Estimates, from a fitted model

Columns: ML-estimated bandgap [eV]; ML-estimated Debye θ [K]; ML-estimated compression modulus [GPa]; ML-estimated optical dielectric constant
Zn<sub>0.82</sub>Mn<sub>0.18</sub>Ga<sub>2</sub>Se<sub>4</sub>: 2.41, 252, 47.4, 6.5
Ga<sub>0.97</sub>Al<sub>0.03</sub>As: 1.46, 343, 74, 10.8
SSb<sub>1.84</sub>In<sub>0.16</sub>: 0.86, 198, 35.8, 16.8
Tm2CS2O2 (P-3m1): 3.01, 279, 86, 4.96
AlTe12: 0.50, 150, 23.7, 20.9
Na2CuMoS4: 2.14, 217, 23.9, 4.90
Si0.9Ge0.1C: 2.86, 1046, 216, 6.6
Co0.7Rh2.3O4: 1.88, 400, 210, 7.2